Estimated by a model fitted to DFT

monoclinic HfO2 (P21/c), Ag on Hf's site next to Ca on Hf's site by surrogate HSE06 => complex binding energy for Ag$_\text{Hf}^{×}$ + Ca$_\text{Hf}^{×}$ ⇌ (Ag$_\text{Hf}$–Ca$_\text{Hf}$)$^{×}$ (> 0 is attractive) 0.95 eV